A fitted model's guesses for possibly hypothetical materials (not first-principles results).

Crystal  Symmetry  Method  ε(0)
SrAl2As2  P63/mmc  ML-r2SCAN meta-GGA  14
Pr₃MoO₇  P2₁2₁2₁  ML-r2SCAN+U and PBEsol+U  25
CuNS2  Pnma  ML-r2SCAN and r2SCAN+rVV10  9
PbHf₇O₁₆  P1  ML-r2SCAN meta-GGA  22
Ca(AsO₄)F  Cc  ML-r2SCAN+U and HSE06  5.9
gallium tantalate  C2/m  ML-HSE06 hybrid DFT  14
AuCrF₇  P1  ML-r2SCAN+U and HSE06  5.4
Pr₃GaO₆  Cmc2₁  ML-r2SCAN meta-GGA  15
KScO₂  P6₃/mmc  ML-r2SCANh  14
V2SiTcI2O12  P-42c  ML-r2SCAN meta-GGA  13
Cu6TiWS8  F-43m  ML-r2SCAN meta-GGA  6.4
CuBTeS  Cc  ML-r2SCAN meta-GGA  11
MgNiZrO₄  Pna2₁  ML-r2SCANh  15
CuSnO2  P21/c  ML-r2SCAN meta-GGA  15
RhB3O6  Cc  ML-r2SCAN meta-GGA  7
NiMnO3  Pnma  ML-r2SCAN+U and HSE06  15